* amorphous Te79Ta21 oxide: ML-r2SCAN+rVV10 (remark: a learned potential made the glass) Young's modulus 54 GPa
* amorphous Bi55Na45 oxide: ML-r2SCAN+rVV10 (remark: a learned potential made the glass) Young's modulus 36 GPa
* non-crystalline InWSnOx (In:W:Sn = 65:21:14): ML-r2SCAN+rVV10 (remark: a learned potential made the glass) Young's modulus 94 GPa
* non-crystalline SnGaGeWOx (Sn:Ga:Ge:W = 63:26:8:3): ML-r2SCAN+rVV10 (remark: a learned potential made the glass) Young's modulus 122 GPa
* amorphous Ag52K29Zn19 oxide: ML-r2SCAN+rVV10 (remark: a learned potential made the glass) Young's modulus 43 GPa
* non-crystalline CaTaZnAlOx (Ca:Ta:Zn:Al = 46:21:20:13): ML-r2SCAN+rVV10 (remark: a learned potential made the glass) Young's modulus 89 GPa
* amorphous Ti40Si25Hf23Al12 oxide: ML-r2SCAN+rVV10 (remark: a learned potential made the glass) Young's modulus 109 GPa
* amorphous In65Sn19Zn16 oxide: ML-r2SCAN+rVV10 (remark: a learned potential made the glass) Young's modulus 110 GPa
* amorphous B57Al43 oxynitride with 41% N: ML-r2SCAN+rVV10 (remark: a learned potential made the glass) Young's modulus 123 GPa
* non-crystalline SiZrYOx (Si:Zr:Y = 72:19:9): ML-r2SCAN+rVV10 (remark: a learned potential made the glass) Young's modulus 72 GPa
* amorphous Ge64Fe36 oxide: ML-r2SCAN+rVV10 (remark: a learned potential made the glass) Young's modulus 56 GPa
* amorphous Si78Ge19La3 oxide: ML-r2SCAN+rVV10 (remark: a learned potential made the glass) Young's modulus 62 GPa
* amorphous Si79Co16Hf5 oxynitride with 23% N: ML-r2SCAN+rVV10 (remark: a learned potential made the glass) Young's modulus 102 GPa
* a-Ni–Fe–Si–B (39 at.% Ni, 23 at.% Fe, 20 at.% Si and 18 at.% B): ML-r²SCAN (remark: a learned potential made the glass; the modulus is about 15% above a fully relaxed glass's) Young's modulus 158 GPa
* non-crystalline Mg–In–Te (17 at.% Mg, 15 at.% In and 68 at.% Te): ML-r2SCAN+rVV10 (remark: a learned potential made the glass) Young's modulus 26 GPa
* amorphous Sb29Ag51Sn20: ML-r2SCAN+rVV10 (remark: a learned potential made the glass) Young's modulus 43 GPa
* non-crystalline titanium germanium oxide (Ti0.8Ge0.2O2): ML-r2SCAN+rVV10 (remark: a learned potential made the glass) Young's modulus 106 GPa
* non-crystalline SiTaHfOx (Si:Ta:Hf = 50:41:9): ML-r2SCAN+rVV10 (remark: a learned potential made the glass) Young's modulus 74 GPa
* amorphous Al87Zr13: ML-r²SCAN (remark: a learned potential made the glass; the modulus is about 15% above a fully relaxed glass's) Young's modulus 101 GPa
* non-crystalline Zn-In-Sn-O (cation ratio Zn:In:Sn = 51:37:12): ML-r2SCAN+rVV10 (remark: a learned potential made the glass) Young's modulus 105 GPa
* amorphous Sn26Si12Se59S3: ML-r2SCAN+rVV10 (remark: a learned potential made the glass) Young's modulus 19 GPa
* amorphous Al52Sc34Sb14 oxide: ML-r2SCAN+rVV10 (remark: a learned potential made the glass) Young's modulus 138 GPa
* non-crystalline HfLaYTiOx (Hf:La:Y:Ti = 39:32:21:8): ML-r2SCAN+rVV10 (remark: a learned potential made the glass) Young's modulus 110 GPa
* a-Mo–Ta–B (78 at.% Mo, 17 at.% Ta and 5 at.% B): ML-r²SCAN (remark: a learned potential made the glass; the modulus is about 15% above a fully relaxed glass's) Young's modulus 169 GPa
* non-crystalline TeAlHfTaOx (Te:Al:Hf:Ta = 31:28:24:17): ML-r2SCAN+rVV10 (remark: a learned potential made the glass) Young's modulus 89 GPa
* non-crystalline TiPBiSiOx (Ti:P:Bi:Si = 49:21:18:12): ML-r2SCAN+rVV10 (remark: a learned potential made the glass) Young's modulus 74 GPa
* non-crystalline HfYTiOx (Hf:Y:Ti = 48:42:10): ML-r2SCAN+rVV10 (remark: a learned potential made the glass) Young's modulus 131 GPa
* amorphous Al61La23Hf16 oxynitride with 46% N: ML-r2SCAN+rVV10 (remark: a learned potential made the glass) Young's modulus 134 GPa
* non-crystalline Fe–Hf–B (32 at.% Fe, 22 at.% Hf and 46 at.% B): ML-r²SCAN (remark: a learned potential made the glass; the modulus is about 15% above a fully relaxed glass's) Young's modulus 207 GPa
* amorphous Ge39In44Pb17: ML-r2SCAN+rVV10 (remark: a learned potential made the glass) Young's modulus 45 GPa
* non-crystalline silicon titanium oxide (Ti/(Si+Ti) = 0.45): ML-r2SCAN+rVV10 (remark: a learned potential made the glass) Young's modulus 69 GPa
* amorphous Zn60In33W7 oxide: ML-r2SCAN+rVV10 (remark: a learned potential made the glass) Young's modulus 95 GPa